Surrogate-model predictions

We ran ML-predicted r2SCAN+rVV10 on Ta(110) [Im-3m] grown on CoPt(001) [P4/mmm] and found that its interfacial work of separation is 5.96 J m⁻².
We ran ML-predicted r2SCAN+rVV10 on Co2FeAl(110) [Fm-3m] grown on Rb2PbCl6(110) [Fm-3m] (remark: this method failed a lab check: work of separation) and found that its interfacial work of separation is 1.56 J m⁻².
We ran ML-predicted r2SCAN+rVV10 on BaSiO3(001) [P2_12_12_1] grown on AlTaO4(001) [Pbcn] and found that its interfacial work of separation is 1.3 J m⁻².
When IrO2(100) [P4_2/mnm] grown on Nb3Sn(100) [Pm-3n] is calculated with ML-predicted r2SCAN+rVV10, the interfacial work of separation is 5.09 J m⁻².
When NbP(001) [I4_1md] grown on AuSn(10-10) [P6_3/mmc] is calculated with ML-predicted r2SCAN+rVV10, the interfacial work of separation is 2.88 J m⁻².
We ran ML-predicted r2SCAN+rVV10 on P4/mmm BaNb4O6(001) on P63/mmc MoSe2(0001) (remark: this method failed a lab check: work of separation) and found that its interfacial work of separation is 0.78 J m⁻².
We ran ML-predicted r2SCAN+rVV10 on MnPd(001) [P4/mmm] grown on Fe2B(101) [I4/mcm] and found that its interfacial work of separation is 3.77 J m⁻².
We ran ML-predicted r2SCAN+rVV10 on Cu3NbSe4(110) [P-43m] grown on SrTa2O6(100) [Pnma] and found that its interfacial work of separation is 0.99 J m⁻².
When ThN(111) [Fm-3m] grown on BaZnOS(010) [Cmcm] is calculated with ML-predicted r2SCAN+rVV10 (remark: this method failed a lab check: work of separation), the interfacial work of separation is 1.05 J m⁻².
When Hf2Si(001) [I4/mcm] grown on BAs(100) [F-43m] is calculated with ML-predicted r2SCAN+rVV10 (remark: this method failed a lab check: work of separation), the interfacial work of separation is 3.58 J m⁻².
We ran ML-predicted r2SCAN+rVV10 on CuI(10-10) [P6_3mc] grown on Cs2ZrCl6(111) [Fm-3m] and found that its interfacial work of separation is 0.17 J m⁻².
When P212121 BaSiO3(001) on P-31m PbSb2O6(11-20) is calculated with ML-predicted r2SCAN+rVV10, the interfacial work of separation is 1.11 J m⁻².
When Zn(0001) [P6_3/mmc] grown on CaGe2O5(010) [P-1] is calculated with ML-predicted r2SCAN+rVV10 (remark: this method failed a lab check: work of separation), the interfacial work of separation is 0.52 J m⁻².
We ran ML-predicted r2SCAN+rVV10 on PdSb2(110) [Pa-3] grown on WSi2(001) [I4/mmm] and found that its interfacial work of separation is 2.2 J m⁻².
When Cmcm Nb2B3(010) on P-62m SrAs(10-10) is calculated with ML-predicted r2SCAN+rVV10 (remark: this method failed a lab check: work of separation), the interfacial work of separation is 1.96 J m⁻².
We ran ML-predicted r2SCAN+rVV10 on NbRu(101) [P4/mmm] grown on MoSi2(001) [I4/mmm] and found that its interfacial work of separation is 4.5 J m⁻².
We ran ML-predicted r2SCAN+rVV10 on Pm-3m FeCo(110) on Fd-3m NdMg2(110) and found that its interfacial work of separation is 2.91 J m⁻².
We ran ML-predicted r2SCAN+rVV10 on the Pt(001)–MgO(001) interface (remark: this method failed a lab check: a work of adhesion's change between two substrates) and found that its interfacial work of separation is 1.12 J m⁻².
We ran ML-predicted r2SCAN+rVV10 on PtTe(0001) [R-3m] grown on SrGeTeO6(11-20) [P312] (remark: this method failed a lab check: work of separation) and found that its interfacial work of separation is 0.7 J m⁻².
We ran ML-predicted r2SCAN+rVV10 on Cu2SnTe3(010) [Imm2] grown on FeSi(110) [P2_13] (remark: this method failed a lab check: work of separation) and found that its interfacial work of separation is 1.98 J m⁻².
We ran ML-predicted r2SCAN+rVV10 on ScGe(001) [Cmcm] grown on LaZn5(11-21) [P6/mmm] and found that its interfacial work of separation is 1.97 J m⁻².
When CuI(100) [F-43m] grown on K2HgO2(001) [I4/mmm] is calculated with ML-predicted r2SCAN+rVV10, the interfacial work of separation is 0.26 J m⁻².
When P63/mmc Tc(0001) on C2/c ZrMo2O8(11-1) is calculated with ML-predicted r2SCAN+rVV10 (remark: this method failed a lab check: work of separation), the interfacial work of separation is 2.01 J m⁻².
When V3S(100) [I-42m] grown on Mo2GaC(0001) [P6_3/mmc] is calculated with ML-predicted r2SCAN+rVV10, the interfacial work of separation is 4.41 J m⁻².
We ran ML-predicted r2SCAN+rVV10 on KPrO2(10-14) [R-3m] grown on AgAlS2(101) [I-42d] and found that its interfacial work of separation is 0.73 J m⁻².
When I-42d CdSnP2(110) on I-42d CuInSe2(110) is calculated with ML-predicted r2SCAN+rVV10, the interfacial work of separation is 1.32 J m⁻².
We ran ML-predicted r2SCAN+rVV10 on AlGaAs2(100) [P-4m2] [zincblende (110)] grown on B(11-20) [R-3m] and found that its interfacial work of separation is 1.63 J m⁻².
When Sr3As4(110) [Fdd2] grown on ThOTe(001) [P4/nmm] is calculated with ML-predicted r2SCAN+rVV10, the interfacial work of separation is 0.46 J m⁻².
We ran ML-predicted r2SCAN+rVV10 on Cr5B3(001) [I4/mcm] grown on LaCuOS(001) [P4/nmm] (remark: this method failed a lab check: work of separation) and found that its interfacial work of separation is 3.51 J m⁻².
When SrP(10-10) [P-62m] grown on CaSnF6(01-12) [R-3] is calculated with ML-predicted r2SCAN+rVV10, the interfacial work of separation is 1.01 J m⁻².
We ran ML-predicted r2SCAN+rVV10 on TiAlN2(110) [P4/mmm] [rock salt (100)] grown on CuAu(101) [P4/mmm] and found that its interfacial work of separation is 1.78 J m⁻².
We ran ML-predicted r2SCAN+rVV10 on Zn(0001) [P6_3/mmc] grown on InS(100) [Pnnm] (remark: this method failed a lab check: work of separation) and found that its interfacial work of separation is 0.32 J m⁻².